Estimates, from a fitted model

# ML-estimated highest phonon frequency ω_max [cm-1]
Cr2MnSe4 is 283
CoGa3La [No. 107] is 260
Cd0.9Mn0.1S is 312
O4PdV2 [No. 227] is 680
B4GdO12W3 is 1304
Al0.87In0.13N is 802
InKO2 is 485
B4DyGa3O12 is 1350
Cs2TeCl4 is 280
Li4O3Sn is 641
LaMgO3 is 656
As2NbPd is 275
BiK3S is 217
Zr3LaO7 is 765
Co2O is 467
NaLaC4O8 is 1746
Zn0.92Cd0.08Ag0.95Sb is 163
Hf0.75Zr2.25Sb is 246
AuC2N2Na is 2203
YbLuSe3 is 196
Gd2La5Re3 [No. 128] is 184
Cu0.4725Tl0.2025La0.645Ge0.345Se2 is 268
H4Rb2Zn is 1535
Ni0.85V2S0.1Se3.9 is 319
YbGdTe3 is 161
Sc0.9B0.1F3 is 705
Hf0.99Zr0.01SiO4 is 1018
MgNa2S2 is 328
GdNbS4 is 413
CsIO6Sr2 is 727
V1.8Sn0.2O3 is 696
Ba3Fe2Ho8O18 is 701